Crystal  Space group  Case  Method  Remark  Transition level above valence band (0/-1) [eV]
ordered MgSiAs₀.₅P₁.₅  C2, no. 5  C substituting for P  ML-r2SCAN with HSE06 band edges  further charges may be stable  0.22
Cu₂ZnGeTe₃S  Cm, no. 8  B substituting for Ge  ML-HSE  further charges may be stable  0.04
P2O5  P21  O vacancy  ML-DD-RSH-CAM  further charges may be stable  7.93
Mo₃ReAsTe₇  Pm, no. 6  As monovacancy  ML-DD-RSH-CAM  further charges may be stable  0.46
Cs₂O₂Se  P-3m1, no. 164  Se interstitial  ML-r2SCAN with HSE06 band edges  further charges may be stable  2.00
Ag₂HgSiTe₂Se₂  C2, no. 5  Ag monovacancy  ML-r2SCAN+rVV10 with HSE06 band edges  further charges may be stable  0.03
PmAlCO  P6₃mc, no. 186  C on the O site  ML-HSE  further charges may be stable; 4f levels left out  0.62
CdSiAsP  Cc, no. 9  As on the Si site  ML-HSE  further charges may be stable  1.56
Gd₂MgO₄  P-3m1, no. 164  Be substituting for Gd  ML-PBE0  further charges may be stable  1.44
As₂S₃  P2₁/c, no. 14  Sn substituting for As  ML-HSE  further charges may be stable  1.04
Cs₅Ce₂S₄Cl₉  Immm, no. 71  S monovacancy  ML-DD-RSH-CAM  further charges may be stable  3.35
Li₂Mg₃SnP₄  P-42m, no. 111  Fe substituting for Sn  ML-r2SCAN with HSE06 band edges  further charges may be stable  0.68
ordered Hg₀.₅Zn₀.₅GeAs₂  I-4, no. 82  Hg on the Ge site  ML-r2SCAN with HSE06 band edges  further charges may be stable  0.05
SnB4O7  Pmn21  Ge on O's site  ML-r2SCAN with HSE06 band edges  further charges may be stable  2.22
Ba13Sn3Bi2O4  P-1  Ni on Sn's site  ML-HSE  further charges may be stable  0.35
Cu₂CdSiTe₂Se₂  Fmm2, no. 42  P substituting for Si  ML-HSE  further charges may be stable  1.02
BaSrAuAs  P4₂/mmc, no. 131  Si substituting for As  ML-HSE  further charges may be stable  0.26
zircon (ZrSiO₄)  -  Rh substituting for Zr  ML-r2SCAN with HSE06 band edges  further charges may be stable  1.99
Mg₃WN₄  Pmn2₁, no. 31  N monovacancy  ML-r2SCAN with HSE06 band edges  further charges may be stable  3.83
In₃ScO₆  Ia-3, no. 206  Zr substituting for Sc  ML-HSE  further charges may be stable  3.71
InSiSnPtS₅  P2₁2₁2₁, no. 19  Sn on the S site  ML-r2SCAN+rVV10 with HSE06 band edges  further charges may be stable  0.98
Bi2Te2O5(TeO3)2  P21/c  Au on Te's site  ML-r2SCAN with HSE06 band edges  further charges may be stable  1.36
MgBeTe₂  Pmn2₁, no. 31  Te interstitial  ML-r2SCAN+rVV10 with HSE06 band edges  further charges may be stable  1.86
Y₂MgHfTe₆  P-31m, no. 162  Te monovacancy  ML-r2SCAN+rVV10 with HSE06 band edges  further charges may be stable  1.35